ML estimates for real and hypothetical materials:

According to ML-r2SCAN, Fe3Ca3Na7SiS9 in #2 has an estimated band gap of 0.4 eV.